| Crystal | Space group | Functional | Bulk resistivity times mean free path along the axis where the product is largest [×10⁻¹⁶ Ω m²] |
|---|---|---|---|
| Y₄ZnTe₅ | I4/m | ML-r²SCAN+rVV10 | 41 |
| Cu₄AgIn₈ | I4/mmm | ML-r2SCAN | 13 |
| Ti3CrRu4 | P4/mmm | ML-r2SCAN | 31 |
| W₅MnIr₆ | Immm | ML-r2SCAN | 21 |
| TaZn2Cu5Ge | P3m1 | ML-r2SCAN | 22 |
| FCo₄Ga₈ | I4/mmm | ML-r2SCAN | 24 |
| WZn₅Ru₆ | Cmmm | ML-r2SCAN | 14 |
| InAu₂Ga₂ | I4/mmm | ML-r2SCAN | 15 |
| CrPd₁₄Bi | P4/mmm | ML-r2SCAN | 13 |
| Y₅Zn₂Sn₃Ge₅ | C2/m | ML-r2SCAN | 40 |
| Zn₃GaP₂ | Pmc2₁ | ML-r2SCAN | 114 |
| SnTeIr₄Se₄ | P2₁/m | ML-r2SCAN | 127 |
| Sc₈Ta₄Re₃MoC₁₆ | R3̄ | ML-r2SCAN | 41 |
| Cu₇Al₂Sn₂ | P1̄ | ML-r2SCAN | 18 |
| CaFe₂Si₂Ru₁₁W₄ | R3 | ML-r2SCAN | 37 |
| Ba₁₀Ca₂Mg₈InCu₃ | P4/mmm | ML-r2SCAN | 53 |